| crystal | functional | remark | hole barrier from the first layer into the second layer [eV] |
|---|---|---|---|
| In0.1875Al0.8125P/In0.3125Ga0.6875P on In0.6875Ga0.3125P(001) | ML-HSE06+SOC | this method failed a lab check | -0.40 |
| junction between InAlP (In fraction 0.25) and In₀.₀₆₂₅Ga₀.₉₃₇₅As₀.₈₇₅P₀.₁₂₅, coherently strained to (001)-oriented GaAs | ML-HSE06+SOC | this method failed a lab check | -0.80 |
| junction between GaP and In₀.₁₂₅Al₀.₈₇₅As₀.₉₃₇₅Sb₀.₀₆₂₅, coherently strained to (001)-oriented InP | ML-HSE06+SOC | this method failed a lab check | 0.25 |
| junction between In₀.₈₇₅Al₀.₁₂₅P₀.₉₃₇₅Sb₀.₀₆₂₅ and MgSeTe (Te fraction 0.5), coherently strained to (001)-oriented InP | ML-HSE06+SOC | this method failed a lab check | 0.49 |
| Si/Al0.9375Ga0.0625P on Al0.9375Ga0.0625P(001) | ML-HSE06+SOC | this method failed a lab check | 0.75 |
| junction between Ge and SiGe (Ge fraction 0.15625), coherently strained to (001)-oriented Si₀.₃₁₂₅Ge₀.₆₈₇₅ | ML-HSE06+SOC | this method failed a lab check | 0.61 |
| Al0.5Ga0.5As0.75P0.25/Al0.375Ga0.625As0.8125P0.1875 on GaAs0.4375P0.5625(001) | ML-HSE06+SOC | this method failed a lab check | -0.11 |
| junction between In₀.₃₇₅Al₀.₂₅Ga₀.₃₇₅As₀.₁₈₇₅Sb₀.₈₁₂₅ and GaSb, coherently strained to (001)-oriented In₀.₅Ga₀.₅As | ML-HSE06+SOC | this method failed a lab check | -0.13 |
| In0.25Ga0.75As0.5625P0.4375/AlAs0.0625P0.9375 on GaAs(110) | ML-HSE06+SOC | this method failed a lab check | 0.73 |
| junction between AlGaAs (Al fraction 0.125) and ZnSe, coherently strained to (001)-oriented GaSb | ML-HSE06+SOC | this method failed a lab check | 0.77 |
| junction between MgS and ZnCdS (Zn fraction 0.5), coherently strained to (001)-oriented GaAs | ML-HSE06+SOC | this method failed a lab check | -0.99 |
| junction between SiGe (Ge fraction 0.96875) and Al₀.₁₈₇₅Ga₀.₈₁₂₅As₀.₉₃₇₅Sb₀.₀₆₂₅, coherently strained to (001)-oriented GaAs | ML-HSE06+SOC | this method failed a lab check | 0.56 |
| junction between ZnSe and AlAsSb (Sb fraction 0.5625), coherently strained to (001)-oriented In₀.₂₅Ga₀.₇₅As | ML-HSE06+SOC | this method failed a lab check | -1.18 |
| junction between InAsSb (Sb fraction 0.0625) and CdSe, coherently strained to (001)-oriented GaP | ML-HSE06+SOC | this method failed a lab check | 1.04 |
| junction between GaAs and ZnMgS (Zn fraction 0.1875), coherently strained to (001)-oriented GaAs | ML-HSE06+SOC | this method failed a lab check | 2.33 |
| junction between ZnTe and In₀.₆₂₅Al₀.₁₈₇₅Ga₀.₁₈₇₅P₀.₁₂₅Sb₀.₈₇₅, coherently strained to (110)-oriented GaSb | ML-HSE06+SOC | this method failed a lab check | -0.78 |